| compound | functional | remark | Young's modulus [GPa] |
|---|---|---|---|
| a-Zr–Co–Ni (47 at.% Zr, 41 at.% Co and 12 at.% Ni) | ML-DFT-r2SCAN | a learned potential made the glass; the modulus is about 15% above a fully relaxed glass's | 93 |
| melt-quenched amorphous Ge–Si–Sb–Se (19 at.% Ge, 11 at.% Si, 28 at.% Sb and 42 at.% Se) | ML-r2SCAN+rVV10 | a learned potential made the glass | 24.8 |
| melt-quenched amorphous Ag–Ge–P–Se (9 at.% Ag, 70 at.% Ge, 11 at.% P and 10 at.% Se) | ML-r2SCAN+rVV10 | a learned potential made the glass | 66 |
| melt-quenched amorphous tantalum niobium yttrium oxide (Nb/(Ta+Nb+Y) = 0.35, Y/(Ta+Nb+Y) = 0.14) | ML-r2SCAN+rVV10 | a learned potential made the glass | 82 |